Task: estimate the ML-r2SCAN+rVV10 with HSE06 band edges result for MoSe2(0001) on a FeS2(100) substrate.
Answer: ΔEv (film relative to the substrate) 0.97 eV

Q: What does an ML model of a dielectric-dependent hybrid+SOC give for K0.5Na0.5NbO3/PbZrO3 on CaGeO3(001) (remark: this method failed a lab check)?
A: The ΔEv (first layer relative to the second layer) is -1.11 eV.

Task: estimate the ML-r2SCAN+rVV10 with HSE06 band edges result for CuRhO2(10-14) on a BeS(110) substrate.
Answer: ΔEv (film relative to the substrate) 0.59 eV

Task: estimate the ML-r2SCAN meta-GGA result for Hf6PdTi2 in P-3m1.
Answer: modulus of rigidity 51 GPa

Q: What does ML-r2SCAN+rVV10 give for a film of Pt(001) on B-terminated VB2(0001) (remark: this method failed a lab check)?
A: The work of separation (WoS) is 4.39 J/m².

Q: What does ML-r2SCAN and r2SCAN+rVV10 give for Sn6Cu4SeO12 in No. 13?
A: The ε_inf is 5.91.

Q: What does ML-r2SCAN meta-GGA give for Sr8SnS6 in F-43m?
A: The formation energy from the elements is -1.98 eV/atom.

Q: What does ML-r2SCAN+rVV10 with HSE06 band edges give for Tm(10-10) on CaGeN2(110) (remark: this method failed a lab check; 4f levels left out)?
A: The φBn is 1.65 eV.

Q: What does ML-r2SCAN+rVV10 give for CdBaGeSe4 in No. 40?
A: The modulus of rigidity is 15.8 GPa.

Task: estimate the ML-r2SCAN with HSE06 band edges result for a Fr dopant on a Ba site (Fr_{Ba}) in BaF2 in No. 62 (remark: further charges may be stable).
Answer: E(0/−) - E_VBM 2.51 eV

Q: What does ML-r2SCAN meta-GGA give for BeTl2F4 in No. 62?
A: The CBM effective mass is 0.73 m0.

Q: What does ML-r2SCAN meta-GGA give for NiSeO in P213?
A: The CBM effective mass is 4.0 m0.